Estimated by a model fitted to DFT

Pd$_3$S (001) on a V$_6$Si$_5$ (011) substrate was studied in estimated r2SCAN+rVV10, where its work of separation equals 3.4 J/m².
Nb$_5$Te$_4$ (110) on a Ta$_2$N (10-10) substrate was studied in estimated r2SCAN+rVV10, where its work of separation equals 1.93 J/m².
Within estimated r2SCAN+rVV10, RbCl (100) on a TiO$_2$ (100) (P4$_2$/mnm) substrate is found to have a work of separation of 0.32 J/m².
Ni$_3$Se$_2$ (10-11) on a VB (111) substrate was studied in estimated r2SCAN+rVV10, where its work of separation equals 2.4 J/m².
Within estimated r2SCAN+rVV10, I4/mmm In(101) on Fddd TiSi2(010) is found to have a work of separation of 1.51 J/m².
LaZn (111) on a NbIr$_3$ (100) substrate was studied in estimated r2SCAN+rVV10, where its work of separation equals 3.96 J/m².
LaB$_6$ (111) on a NiSb (10-10) substrate was studied in estimated r2SCAN+rVV10, where its work of separation equals 0.88 J/m².
Rh$_2$P (111) on a Sr$_4$P$_2$O (110) substrate was studied in estimated r2SCAN+rVV10 (remark: this method failed a lab check: work of separation), where its work of separation equals 1.09 J/m².
K$_2$Te (111) on a Ba$_3$Nb$_2$O$_8$ (0001) substrate was studied in estimated r2SCAN+rVV10, where its work of separation equals 0.75 J/m².
Within estimated r2SCAN+rVV10, HfB$_2$ (11-20) on a BeSe (110) substrate (remark: this method failed a lab check: work of separation) is found to have a work of separation of 1.69 J/m².
Within estimated r2SCAN+rVV10, Sr$_2$Ta$_2$O$_7$ (010) on a Ba$_3$As$_2$O$_8$ (01-12) substrate is found to have a work of separation of 1.17 J/m².
bcc W (100) on a tetragonal MoO$_2$ (100) substrate was studied in estimated r2SCAN+rVV10, where its work of separation equals 3.12 J/m².
LaRh$_2$ (111) on a Co$_2$MnGe (111) substrate was studied in estimated r2SCAN+rVV10, where its work of separation equals 3.35 J/m².
ScNi$_2$ (111) on a BeS (110) substrate was studied in estimated r2SCAN+rVV10 (remark: this method failed a lab check: work of separation), where its work of separation equals 1.43 J/m².
Pm-3m BaNbO3(100) on R-3m RbLuSe2(10-11) was studied in estimated r2SCAN+rVV10 (remark: this method failed a lab check: work of separation), where its work of separation equals 0.69 J/m².
Within estimated r2SCAN+rVV10, Ta (110) on a TaGe$_2$ (10-10) substrate is found to have a work of separation of 3.76 J/m².
Pm-3m UO3(100) on F-43m InAs(110) was studied in estimated r2SCAN+rVV10, where its work of separation equals 0.6 J/m².
Within estimated r2SCAN+rVV10, Pm-3m NiAl(111) on F-43m BAs(111)A (remark: this method failed a lab check: work of separation) is found to have a work of separation of 2.87 J/m².
YMg (100) on a ZrPtGe (001) substrate was studied in estimated r2SCAN+rVV10, where its work of separation equals 3.95 J/m².
P63/mmc Pt2Si3(10-10) on Cmcm Pd3Te2(010) was studied in estimated r2SCAN+rVV10, where its work of separation equals 2.03 J/m².
Ag (111) on a Pb (100) substrate was studied in estimated r2SCAN+rVV10, where its work of separation equals 1.41 J/m².
Fm-3m Pt(110) on P4/mmm MnAl(201) was studied in estimated r2SCAN+rVV10, where its work of separation equals 5.5 J/m².
Within estimated r2SCAN+rVV10, Ta$_2$GaC (0001) on a Hf$_5$Ge$_3$ (10-11) substrate is found to have a work of separation of 3.86 J/m².
Ta (110) on a cubic HfO$_2$ (111) substrate was studied in estimated r2SCAN+rVV10 (remark: this method failed a lab check: work of separation), where its work of separation equals 1.91 J/m².